CdPb$_2$TeSe$_2$ [P$\bar{3}$m1] / ML-r2SCAN+rVV10 / heat of formation: -0.6 eV atom⁻¹
Mg$_6$MnO$_8$ [P4/mmm] / ML-r2SCAN meta-GGA / heat of formation: -2.8 eV atom⁻¹